A fitted model's guesses for real and hypothetical materials:

With ML-r2SCAN+rVV10 with HSE06 band edges, we obtain for Au(111) on MgSiN2(100) (β-NaFeO2 structure) an n-type barrier height of 3.67 eV.
With ML-r2SCAN+rVV10 with HSE06 band edges, we obtain for CoAl (110) in contact with BaO (001) (rock salt type) an n-type barrier height of 1.83 eV.
Calculations on Zn(0001) on SnO(001) (litharge structure) with ML-r2SCAN+rVV10 with HSE06 band edges yield an n-type barrier height of -0.27 eV.
Calculations on Pt3Sn(111) on Hf-ended SrHfO3(101) (orthorhombic perovskite structure) with ML-r2SCAN+rVV10 with HSE06 band edges yield an n-type barrier height of 3.24 eV.
With ML-r2SCAN+rVV10 with HSE06 band edges, we obtain for Co(0001) on CeO2(110) (fluorite structure) an n-type barrier height of 0.79 eV.
With ML-r2SCAN+rVV10 with HSE06 band edges, we obtain for Ag (001) in contact with SiO2 (001) (α-cristobalite structure) an n-type barrier height of 3.43 eV.
Calculations on Tl (0001) in contact with Ga2O3 (11−20) (corundum structure) with ML-r2SCAN+rVV10 with HSE06 band edges yield an n-type barrier height of 0.26 eV.
Calculations on Zn(0001) on CaZrO3(001) (orthorhombic perovskite structure) with ML-r2SCAN+rVV10 with HSE06 band edges yield an n-type barrier height of 1.73 eV.